Estimated by a model fitted to DFT

I41/amd Mo2N(001) on P63/mmc Zn(0001)
functional: surrogate r2SCAN+rVV10
interface separation energy: 2.3 J m-2

P-6m2 NbN(10-10) on Cmc21 Si2N2O(100)
functional: surrogate r2SCAN+rVV10
remark: this method failed a lab check: work of separation
interface separation energy: 1.3 J m-2

CuPd(110) on ThO2(110) (fluorite structure)
functional: surrogate r2SCAN+rVV10
remark: this method failed a lab check: a work of adhesion's change between two substrates
work of interfacial separation per unit area: 1.4 J m-2

Re(0001) bonded to CaTiO3(001)
functional: surrogate r2SCAN+rVV10
remark: this method failed a lab check: a work of adhesion's change between two substrates
work of interfacial separation per unit area: 1.6 J m-2

I4/mcm W2B(211) on I41/amd Sn(101)
functional: surrogate r2SCAN+rVV10
interface separation energy: 2.7 J m-2

Rb2PtS2(001) (Immm) covered by CsPbBr3(010) (Pnma)
functional: surrogate r2SCAN+rVV10
interface separation energy: 0.5 J m-2

ScSb(100) (Fm-3m) covered by Pa(110) (I4/mmm)
functional: surrogate r2SCAN+rVV10
interface separation energy: 2 J m-2

HfS2(0001) (P-3m1) covered by Sr2NBr(10-14) (R-3m)
functional: surrogate r2SCAN+rVV10
interface separation energy: 0.5 J m-2

I41/amd Mo2N(101) on P21/c Co2Al9(001)
functional: surrogate r2SCAN+rVV10
interface separation energy: 4.6 J m-2

Al(100) (Fm-3m) covered by ZrSi(001) (Cmcm)
functional: surrogate r2SCAN+rVV10
interface separation energy: 2.3 J m-2

PtSn(10-10) (P6_3/mmc) covered by Pb(111) (Fm-3m)
functional: surrogate r2SCAN+rVV10
interface separation energy: 1.4 J m-2

TiTc(111) (Pm-3m) covered by Zr2Se(010) (Pnnm)
functional: surrogate r2SCAN+rVV10
interface separation energy: 3.7 J m-2

C2/m Ga2O3(100) on Fm-3m Li2S(110)
functional: surrogate r2SCAN+rVV10
interface separation energy: 0.8 J m-2

Fm-3m Pb(110) on P-6m2 WC(11-20)
functional: surrogate r2SCAN+rVV10
interface separation energy: 2.2 J m-2

Pd(111) bonded to Sr-terminated SrVO3(001)
functional: surrogate r2SCAN+rVV10
remark: this method has passed no lab check, and failed one on pairs that react
work of interfacial separation per unit area: 1.5 J m-2

Ga4GeO8(20-1) (C2/m) covered by TiAl3(001) (I4/mmm)
functional: surrogate r2SCAN+rVV10
remark: this method failed a lab check: work of separation
interface separation energy: 1.2 J m-2

LiF(100) (Fm-3m) covered by BeO(11-20) (P6_3mc)
functional: surrogate r2SCAN+rVV10
interface separation energy: 0.4 J m-2

FeSi(100) (P2_13) covered by SiC(111)B (F-43m)
functional: surrogate r2SCAN+rVV10
interface separation energy: 3.7 J m-2

Hf2Si(101) (I4/mcm) covered by Os(0001) (P6_3/mmc)
functional: surrogate r2SCAN+rVV10
interface separation energy: 4.5 J m-2

Pt3Sn(111) bonded to Ti-terminated Ti3AlC2(0001)
functional: surrogate r2SCAN+rVV10
remark: this method has passed no lab check, and failed one on pairs that react
work of interfacial separation per unit area: 5 J m-2

ZrTe2(0001) (P-3m1) covered by ZrSi(001) (Cmcm)
functional: surrogate r2SCAN+rVV10
interface separation energy: 1 J m-2

SrCaSn(001) (Pnma) covered by Ta2Si(112) (I4/mcm)
functional: surrogate r2SCAN+rVV10
remark: this method failed a lab check: work of separation
interface separation energy: 2.1 J m-2

BiVO4(010) (C2/c) covered by ZrMo2(100) (Fd-3m)
functional: surrogate r2SCAN+rVV10
remark: this method failed a lab check: work of separation
interface separation energy: 2.9 J m-2

ZrC(100) (Fm-3m) covered by NbGa3(101) (I4/mmm)
functional: surrogate r2SCAN+rVV10
interface separation energy: 2.2 J m-2